Values estimated by a neural network for materials that may not exist (not first-principles results)

| Formula | Symmetry | System | Method | Remark | Result |
|---|---|---|---|---|---|
| ordered Cd0.2Zn0.8Te | P3m1, #156 | aluminum on the zinc site | an ML model of the study of a defect (r2SCAN+rVV10, against HSE06's band edges) | further charges may be stable | energy of formation of the defect with the Fermi energy at the gap centre, in the growth limit that favours it 0.24 eV |
| CuMg2GaS4 | I-42m, #121 | oxygen on the sulfur site, optimal growth conditions for forming the defect | ML-r2SCAN with HSE06 band edges | further charges may be stable | ΔHf (EF = E_VBM + Eg/2) 1.07 eV |
| CaAl2O4 | Fd-3m, #227 | calcium interstitial, optimal growth conditions for forming the defect | ML-r2SCAN with HSE06 band edges | further charges may be stable | ΔHf (EF = E_VBM + Eg/2) 1.85 eV |
| ordered Cs1.8Rb1.2VO4 | I-43m, #217 | oxygen vacancy defect, optimal growth conditions for forming the defect | ML-r2SCAN with HSE06 band edges | further charges may be stable | ΔHf (EF = E_VBM + Eg/2) -0.09 eV |